Task: estimate the ML-r2SCAN result for BaMg2F8 in C2.
Answer: maximum longitudinal piezoelectric strain coefficient 10.1 pC/N

Task: estimate the ML-r2SCAN result for Ti2Ir2GaSb in I-42d.
Answer: maximum longitudinal piezoelectric strain coefficient 4.1 pC/N

Task: estimate the ML-r2SCAN result for ReMg2InO6 in R3.
Answer: maximum longitudinal piezoelectric strain coefficient 5.7 pC/N

Q: What does ML-r2SCAN and HSE06 give for CuAlCr4S8 in F-43m?
A: The maximum longitudinal piezoelectric strain coefficient is 0.5 pC/N.

Q: What does ML-r2SCAN give for BaLi6AlNO5 in Pca21?
A: The maximum longitudinal piezoelectric strain coefficient is 4.1 pC/N.

Q: What does ML-r2SCAN+rVV10 and r2SCAN give for Cs2SrCaSb2 in P-4m2?
A: The maximum longitudinal piezoelectric strain coefficient is 2.7 pC/N.

Q: What does ML-r2SCAN+U and HSE06 give for MnZrHfO6 in C2?
A: The maximum longitudinal piezoelectric strain coefficient is 1.3 pC/N.

Q: What does ML-r2SCAN+rVV10 and r2SCAN give for HgMg4S5 in R3m?
A: The maximum longitudinal piezoelectric strain coefficient is 8.6 pC/N.